## Td-WTe₂(001) contact on trigonal GeO₂(101̄0)
ML-r²SCAN+rVV10 with HSE06 band edges results
remark: this method failed a lab check
electron barrier height: 1.11 eV

## Pb(111) on a LiAlO₂(100) substrate
ML-r²SCAN+rVV10 results
remark: this method failed a lab check
ideal work of separation: 0.33 J m⁻²

## Tl2Po2O7 (space group Fd-3m)
ML-r²SCANh results
remark: without LO-TO splitting
highest optical phonon frequency at Γ: 622 cm-1

## a-Si₄₈As₅Se₄₇ (at.%)
ML-r²SCAN with HSE06's shift results
remark: a learned potential made the glass; this method failed a lab check
predicted optical gap E_opt from Tauc extrapolation: 1.96 eV

## cubic GaSb(110)/trigonal BiPO₄(101̄0) interface
ML-r²SCAN+rVV10 with HSE06 band edges results
band offset VBM(film) − VBM(substrate): 3.66 eV

## ScPbAs (space group P4/nmm)
ML-r2SCAN results
B0: 58 GPa

## amorphous Ba53Zr47 oxide
ML-r²SCAN with HSE06's shift results
remark: a learned potential made the glass; this method failed a lab check
predicted optical gap E_opt from Tauc extrapolation: 5.03 eV

## a-Ge₂₂Si₁₄Se₆₄ (at.%)
ML-r²SCAN+D3 results
remark: a learned potential made the glass
energy of formation per atom: -0.27 eV per atom

## TaTe₂/ZnS(110) interface
ML-r²SCAN with HSE06 band edges results
remark: this method failed a lab check
electron barrier height: 1.66 eV

## BiGeBO5 (space group P-1)
ML-r2SCAN results
predicted band-gap energy: 3.93 eV

## Ca₃Ge₂B₆O₁₆ (space group No. 2), neutral V_O defect, at the O-rich extreme
ML-r2SCAN results
formation energy E_f: 4.19 eV

## SnLaTlBr₆ (space group No. 119)
ML-r²SCAN+rVV10 results
remark: without LO-TO splitting
highest optical phonon frequency at Γ: 164 cm-1

## Fe(110) on a Zr-terminated SrZrO₃(010) substrate
ML-r²SCAN+rVV10 results
remark: this method failed a lab check
ideal work of separation: 1.66 J m⁻²

## I4/mmm Mn3Ga(112) on R-3c GaF3(01-12)
ML-r²SCAN+rVV10 with HSE06 band edges results
remark: this method failed a lab check
electron barrier height: 1.60 eV

## VTe₂ contact to BiOI monolayer
ML-r²SCAN+rVV10 with HSE06 band edges results
remark: this method failed a lab check
electron barrier height: 0.05 eV

## Au impurity in Pd at T = 500 K
ML-r2SCAN results
free energy of solute segregation to grain boundaries: -0.17 eV

## Al₆Y₆Ba₃Te₁₂S₁₀ (space group No. 15)
ML-HSE06 results
ε∞: 6.22

## CdAl₂CaO₅ (space group No. 14)
ML-r²SCANh results
ε∞: 3.14

## LiBaRhF6 (space group P-31c)
ML-r2SCAN results
predicted band-gap energy: 2.78 eV

## LaNaRbCl₅ (space group No. 3)
ML-r²SCAN+rVV10 results
effective mass (holes): 8.9 m_0

## ScPd on GaP(110)
ML-r2SCAN results
interface energy: -0.08 J m⁻²

## YInRh2NiZn (space group Cmc21)
ML-r2SCAN results
rigidity modulus: 43.8 GPa

## a-HfO₂/AgNb interface, with 4.5 O/nm² at the interface
ML-r2SCAN results
remark: a learned potential made the glass; this method failed a lab check
effective work function of the metal on the dielectric: 4.39 eV

## Cd₂ZnTe₃ (space group No. 36), (110) face
ML-r²SCAN+rVV10 results
E_vac − E_VBM: 5.57 eV

## GeS2 (space group Ia-3d)
ML-PBEsol results
low-frequency dielectric constant: 6.47

## Os₂Ac₃O₁₀ (space group No. 12), (001) face
ML-r2SCAN results
surface energy: 0.81 J m⁻²

## Mg(0001) on a LiCl(110) substrate
ML-r²SCAN+rVV10 results
remark: this method failed a lab check
ideal work of separation: 0.28 J m⁻²

## GaSb₀.₃₇₅As₀.₆₂₅/AlP heterostructure, (001) orientation, at the in-plane lattice constant of GaAs
ML-HSE06 with spin–orbit coupling results
remark: this method failed a lab check
band offset VBM(first layer) − VBM(second layer): 1.49 eV

## Cu(111) on a Li₂O(111) substrate
ML-r²SCAN+rVV10 with HSE06 band edges results
electron barrier height: 5.14 eV

## Fe(110) on a SnO₂(101) substrate
ML-r²SCAN+rVV10 results
remark: this method failed a lab check
ideal work of separation: 2.95 J m⁻²

## PtCaSr₂ (space group No. 62)
ML-r2SCAN results
heat of formation: -0.57 eV per atom

## Ga₇Rh₃ (space group No. 229)
ML-r2SCAN results
ρ(300 K): 49 μΩ·cm